Estimated by a model fitted to DFT

4H-silicon carbide, vanadium diffusing interstitially, neutral charge state by estimated r²SCAN => migration barrier 2.78 eV
HfO2 (Pca21), Ca on Hf's site next to Ti on Hf's site by surrogate HSE06 => binding energy (positive if they attract) (Ca_Hf(0) + Ti_Hf(+1) → Ca_Hf–Ti_Hf(+1)) 0.57 eV